These calculated values have been blurred a little, so none is exact.

Q: What is the approximate hybrid DFT (HSE06) E(solute at interface) − E(solute in bulk Al0.25Ga0.75N) for Ge substituting for Al or Ga at the Al0.25Ga0.75N/GaN(0001) interface (at a coverage of 2.85 × 10¹⁴ atoms cm⁻²)? A: 0.0 eV.
Turning to interstitial Li (Li_i) diffusion in tin(IV) oxide (#136, rutile, charge state +1), the approximate hybrid DFT (HSE06) migration energy barrier along the [0 0 1] direction amounts to 0.4 eV.
We report the approximate DFT (r2SCAN) (−3/−4) transition level above the valence band for the vacancy-vacancy pair (V_O–V_O) in zircon-type hafnium(IV) silicate as 5.7 eV.
Entry for interstitial Be (Be_i) diffusion in lanthanum sesquioxide (#164, hexagonal, charge state +2) (remark: The lowest form's or the saddle's largest moves, in the smaller cell and then in HSE06, add up to over 0.8 Å, so HSE06's value is less sure): approximate DFT (r2SCAN) energy barrier for migration within the (0 0 1) plane = 0.44 eV.
Here the p-type barrier height for monoclinic LaVO4(001) contacted by tetragonal Hf3Si2(100) (remark: this method failed a lab check: a barrier's change between two metals on one substrate) is given by approximate r2SCAN+rVV10 with HSE06 band edges as 5.0 eV.
Q: What is the approximate HSE06+SOC conduction-band offset (In0.5625Ga0.4375As0.375P0.625 minus ZnSe0.75Te0.25) for the ZnSe0.75Te0.25–In0.5625Ga0.4375As0.375P0.625 heterointerface on Ge(110) (remark: this method failed a lab check: barrier for electrons)? A: about -0.2 eV.
Note on the vacancy-Li pair (V_Hf–Li_i) in monoclinic hafnium(IV) oxide (remark: the atom fills the vacancy; v_Hf(-4) may not be converged): binding energy of the complex (> 0 is attractive) for V_Hf⁻⁴ + Li_i⁺¹ → (V_Hf–Li_i)⁻³ with approximate DFT (r2SCAN) is about 3.78 eV.
Method: approximate hybrid DFT (HSE06); property: E(solute at interface) − E(solute in bulk GaAs); structure: the In0.25Ga0.75As/GaAs(001) heterojunction with an interfacial O_As defect (at a coverage of 1.56 × 10¹⁴ atoms cm⁻²); value: about -0.36 eV.
Question: For interstitial Ag (Ag_i) diffusion in red copper oxide (#224, cuprite, charge state +1) (remark: The lowest form's or the saddle's largest moves, in the smaller cell and then in HSE06, add up to over 0.8 Å, so HSE06's value is less sure), what is the migration barrier in all three dimensions in approximate DFT (r2SCAN)? Answer: 0.53 eV.
For the E_seg relative to the bulk for substitutional S on Ge site 7 (3 Ti, 2 Ge and 1 Si neighbors) in plane 1 of the amorphous Ti0.50(Si,Ge)0.50/Si0.5Ge0.5 contact (wide sample 3), the approximate r2SCAN (Ansatz, on VASP's structure, k points: 3) value is about -2.4 eV.
The approximate hybrid DFT (HSE06) result for the segregation energy from bulk Ge of Zn substituting for Ge at the interface between GaAs and the Ge(001) substrate (at a coverage of 1.55 × 10¹⁴ atoms cm⁻²) is -0.69 eV.
The value we adopt for the approximate hybrid DFT (HSE06) binding energy of the complex (> 0 is attractive) for neutral defects of the C-vacancy pair (C_Si–V_Si) in zinc blende GeSi (ordered arrangement of the alloy atoms) (remark: C_Si–v_Si(0) can rearrange into a lower defect; C_Si–v_Si can rearrange into a lower defect; C_Si(0) can rearrange into a lower defect) is 0.37 eV.
